Task: estimate the ML-r²SCAN result for monoclinic Sr$_3$Fe$_2$In$_4$ in C2/m.
Answer: enthalpy of formation -0.2 eV atom⁻¹